LaSiP$_{3}$ (P2$_{1}$/c), oxygen replacing phosphorus (O$_{P}$); ML-HSE (remark: further charges may be stable); donor level (+/0) above E$_{v}$ 1.23 eV